Estimates, from a fitted model

# ML-estimated volume per atom V₀ [Å³ per atom]; ML-estimated hardness [GPa]
Li1 O6 Se2 Y1 is 14.13, 3.4
Cd1 S3 Sn2 is 23.5, 1.0
B5 H6 S4 [C2/c] is 13.64, 2.0
Li5Ga0.99Al0.01S4 is 17.05, 2.6
C1 Cl3 Co1 La3 [P21/m] is 23.6, 3.2
Al16 Pt7 V6 is 14.82, 6.4
Ba1 F3 Rb1 is 22.0, 0.8
Bi2 O9 Rh4 is 12.22, 7.8
Ge1 Rh2 Sr1 is 19.46, 4.9
In1 P2 S6 Tl1 is 23.8, 1.4
H6 Mn3 O1 Re1 W3 is 9.45, 7.0
Be1 Cl6 Co1 Cu1 is 22.2, 1.8
B2 Ir3 Sm1 is 13.42, 16
Na3H5O8I3 is 14.14, 1.3
TmYb12 is 39.9, 0.30
Ba4 Li1 O12 Ru3 is 13.73, 6.9
Ca2 Mn1 S2 Se3 Zn2 is 23.0, 2.3
Mg2As1.81P0.19O7 is 11.71, 6.3
KPdFeF6 is 14.76, 3.0
Cl1 Ge1 K1 Mo2 O8 is 17.04, 3.3
Li1.97K0.03B4O7 is 9.12, 7.2
Na2SnGe3Mo2O13 is 12.55, 6.1
Bi2 Li1 O6 Ru1 is 12.63, 4.5
Ni1 W2 is 14.09, 11
BP2H5CS is 13.33, 1.9
BaSm6Si7O24 is 13.29, 8
Br6 Er1 K3 [P21/c] is 35.0, 0.38
BaYb6Ge7O24 [P21/m] is 13.34, 9
Cl5 O4 Ru2 is 20.5, 2.2
O1 Pr1 Rh1 is 16.15, 7.4
B2 K2 O7 is 13.95, 1.6
BaP2H8CN2O5 is 10.66, 1.5